Estimates, from a fitted model

Columns: ML-estimated mean atomic volume [Å³]; ML-estimated total thermal conductivity [W/(m K)]; ML-estimated melting point [K]; ML-estimated coefficient of linear thermal expansion [10⁻⁶/K]
SrP4H2O12 = 12.00 1.56 881 16.7
TeCeBr = 31.3 1.09 1520 17.2
Ba9Cl2O15Zn7 = 18.03 1.20 1636 13.4
Cu2ZrSe3 (P2_12_12_1) = 20.9 1.16 1252 11.7
RbGd2S4Ag = 24.9 1.20 1572 14.2
EuCuSn = 24.1 3.87 1284 16.7
Ag2N4S4ZnZr4 = 16.58 2.30 1695 7.8
FeP0.06H5CN0.94Cl2O2 = 12.11 1.48 530 21.4